Values estimated by a neural network for real and hypothetical materials (not first-principles results)

When P vacancy in Cd2SnSiP4 (space group I-4) is calculated with ML-HSE06 hybrid DFT (remark: further charges may be stable), the ε(+1/0) − Ev is 0.97 eV. We ran ML-r2SCAN meta-GGA on YbCu2Ir (space group Pnma) and found that its ωp is 2.50 eV. When tetragonal PdS (101) covered by zinc-blende BN (110) is calculated with ML-r2SCAN+rVV10 with HSE06 band edges, the valence band offset Ev(BN) − Ev(PdS) is -1.34 eV. When a CaSnO3/LaScO3 heterostructure on a (001) K0.5Ag0.5TaO3 substrate is calculated with an ML model of a dielectric-dependent hybrid+SOC (remark: this method failed a lab check), the conduction band offset Ec(LaScO3) − Ec(CaSnO3) is 2.18 eV. When a-Si0.78Ba0.22Ox is calculated with ML-r2SCAN with HSE06's shift (remark: a learned potential made the glass; this method failed a lab check), the estimated band gap energy by the Tauc method is 6.37 eV. When NbH2 on ZnTe(001) is calculated with ML-r2SCAN meta-GGA, the interfacial energy γ is 1.04 J m⁻². We ran ML-HSE06+SOC on In0.0625Ga0.9375Sb/In0.125Al0.875As0.1875Sb0.8125 on InAs(001) (remark: this method failed a lab check) and found that its conduction band offset Ec(In0.125Al0.875As0.1875Sb0.8125) − Ec(In0.0625Ga0.9375Sb) is 0.43 eV. When Be7Si4Sn3Sb14 (space group Pmn21) is calculated with ML-HSE06 with spin-orbit coupling where it matters, averaged at 300 K, over all directions, the average hole effective mass (HSE06) is 0.226 m₀. We ran ML-r2SCAN+rVV10 with HSE06 band edges on Pm-3m SrTiO3(100) on P63mc ZnO(11-20) and found that its valence band offset Ev(SrTiO3) − Ev(ZnO) is -0.09 eV. When the Mo (110)/1L antimonene contact is calculated with ML-r2SCAN+rVV10 with HSE06 band edges (remark: this method failed a lab check), the n-type Schottky barrier is 0.83 eV. When a (311) slab of Mg2GeAs6O19 (space group Fddd, #70) (from the bulk band edges) is calculated with ML-HSE06 hybrid DFT, the VBM depth below vacuum is 9.55 eV. We ran ML-r2SCAN, quasi-harmonic to first order on MgHf4N5 (space group I4/m, #87) and found that its r2SCAN-calculated average linear thermal expansivity at room temperature is 6.8 ×10⁻⁶ K⁻¹.